film of RbCl(100) on SnF4(001), fit 2 by ML-r²SCAN+rVV10 (remark: this method failed a lab check) → ideal work of separation 0.12 J/m2
Bi3GaS6 (bismuth gallium sulfide) in R3m by ML-r²SCAN and r²SCAN+rVV10 → static dielectric constant 47.5
β-In0.5Ga1.5O3/β-Al0.25In0.25Ga1.5O3 on β-Al0.5In0.25Ga1.25O3(−201) by an ML model of a dielectric-dependent hybrid + spin-orbit coupling (remark: this method failed a lab check) → valence band lineup (first layer measured from the second layer) 0.19 eV
non-crystalline As11Ge32S57 by an ML model of a learned potential → ρ 3.06 g/cm³
Rb10P3S3F2 in P1 by ML-DFT (r2SCAN) → bulk modulus 16.0 GPa
film of Cu(111) on LiF(100) by ML-r²SCAN+rVV10 (remark: this method failed a lab check) → ideal work of separation 0.40 J/m2
P3221 SiO2(10-10) on P63/mmc Cd(0001), fit 2 by ML-r²SCAN+rVV10 (remark: this method failed a lab check) → ideal work of separation 1.55 J/m2
Ag(111) on NiSi2(110) (fluorite structure) by ML-r²SCAN+rVV10 (remark: this method failed a lab check) → ideal work of separation 2.06 J/m2